Approximate values: calculated results with some random noise added.

The table lists the approximate r²SCAN+rVV10 with HSE06 band edges electron barrier from the lower sheet into the upper for a bilayer with LaOCl on top of BiClTe as 1.89 eV.
The lowest energy found relative to the nearest pair (charge 0, 3.61 Å apart) that approximate r2SCAN assigns to a defect pair of substitutional F on the O site and substitutional In on the Sn site (FO–InSn) in tetragonal rutile O2Sn is about 0.31 eV.
Property: segregation energy at the deepest site; system: silver in cobalt at 900 K; approximate r2SCAN value: -1.2 eV.
For SnS monolayer contacted by RuO2(110) (remark: the sheet didn't stay whole), the approximate r²SCAN+rVV10 unrelaxed work of separation is about 1.91 J/m².
[approximate r2SCAN] The binding energy (positive if they attract) (Cu_Ga(-1) + Sn_Ga(+1) → Cu_Ga–Sn_Ga(0)) for a defect pair of substitutional Cu on the Ga site and substitutional Sn on the Ga site (CuGa–SnGa) in AsGa is 0.37 eV.
The value we adopt for the approximate HSE06 binding energy (positive if they attract) (between neutral defects) of a defect pair of substitutional C on the N site and substitutional C on the N site (CN–CN) in sinoite (N2OSi2) is about 0.14 eV.
The hole barrier from the lower sheet into the upper obtained with approximate r²SCAN+rVV10 with HSE06 band edges for a bilayer with WSi2N4 on top of MoTeS (remark: this method failed a lab check: barrier for holes) is about -0.22 eV.
For the interface of Ge on Si0.25Ge0.75(001) (remark: the alloy is an ordered stand-in), the valence band offset (Ge less Si0.25Ge0.75) expected from approximate r2SCAN is 0.2 eV.
With approximate r²SCAN (VASP, relaxed, k points: 4), the shift of the electron barrier for B for Si in plane 3 (site 1, with 2 Ge and 2 Si as neighbours) at a contact of amorphous Ti0.50(Si,Ge)0.50 on Si0.5Ge0.5, sample 6 is about 0.4 eV.
Question: For the B6As(01-12) [R-3m]/CoAsS(120) [Pca21] interface, what is the valence offset (film less substrate) in approximate r²SCAN+rVV10 with HSE06 band edges? Answer: about -1.13 eV.
The value we adopt for the approximate r²SCAN+rVV10 with HSE06 band edges conduction offset (film less substrate) of the BaZrO3(100) [Pm-3m]/MoO3(100) [Pnma] interface is 3.9 eV.
Note on Pnma CoB(001) on Pc Ag2ZnSiS4(010) (remark: this method failed a lab check: a barrier's change between two metals on one substrate): electron barrier with approximate r²SCAN+rVV10 with HSE06 band edges is about 1.84 eV.
The approximate r2SCAN functional places the lowest energy found relative to the nearest pair (charge -4, 4.56 Å apart) for a defect pair of substitutional Ca on the Zr site and substitutional Mg on the Zr site (CaZr–MgZr) in monoclinic O2Zr at 0.00 eV.
Using approximate HSE06, we find that the transition level below conduction band (0/-1) for substitutional Al on the Si site (AlSi) in alpha-quartz O2Si is about 6.74 eV.
The approximate HSE06+SOC number for the electron barrier from the first layer into the second of the junction between HgxCd1−xS (x = 0.125) and CdxMg1−xS (x = 0.75), coherently strained to (001)-oriented Hg0.125Cd0.875S is 0.5 eV.
